README: all listed values are machine-learned estimates of what the stated method would give and should not be cited as calculations or measurements. Some random noise has been added.

Question: For Sb on Ge's site next to interstitial Ni in diamond-cubic Ge (Fd-3m), what is the pair binding energy for neutral pair from neutral constituents (positive if bound) in ML-estimated HSE06 hybrid DFT? Answer: about 0.43 eV.
Property: binding energy (positive if they attract) (between neutral defects); system: interstitial B next to interstitial Co in diamond-cubic Ge (Fd-3m); ML-estimated HSE06 hybrid DFT value: 2.0 eV.
For a system consisting of Cr on Si's site next to interstitial N in zinc-blende SiGe (F-43m, an ordered alloy), the ML-estimated HSE06 hybrid DFT binding energy E_b (energy released on pairing) for neutral defects is about 2.1 eV.
The ML-estimated HSE06 hybrid DFT value of the binding energy (positive if they attract) (between neutral defects) for In replacing Ge next to Na replacing Si in zinc-blende SiGe (#216, an ordered alloy) is 1.2 eV.
The ML-estimated HSE06 hybrid DFT result for the capture energy (drop in energy on adding one neutral interstitial to the neutral cluster) of an interstitial Mn atom attached to a monovacancy with one Zn substituted in its first shell in diamond-cubic Ge (Fd-3m) is about 3.14 eV.
Note on a vacancy with one Bi and three C on neighbouring lattice sites in diamond cubic Si (remark: all defects neutral): total vacancy-dopant binding energy with ML-estimated HSE06 hybrid DFT is 4.05 eV.
